Machine-learning estimates, not calculations

surrogate HSE06 predicts that a complex of substitutional lithium on the magnesium sublattice and a carbon interstitial in MgO (Fm-3m) (remark: shallow levels aren't counted) has a -2/-3 transition level relative to the CBM (downward) of 0.59 eV.

surrogate HSE06 gives the nearest-neighbour configuration of one Ni atom in place of a host B atom and the As monovacancy in cubic BAs (F-43m) a binding energy (positive if they attract) (Ni_B(-1) + v_As(0) → Ni_B–v_As(-1)) of 2.25 eV.

estimated HSE06 gives a complex of a Na atom at an interstitial site and interstitial Na in α-quartz SiO2 (P3221) an energy gain upon Na_i(+1) + Na_i(+1) → Na_i–Na_i(+2) of -1.08 eV.

ML-HSE06 gives a complex of selenium substituting for oxygen and silicon substituting for yttrium in cubic Y2O3 (Ia-3) a pair binding energy (Se_O(0) + Si_Y(+1) → Se_O–Si_Y(+1)) of 1.34 eV.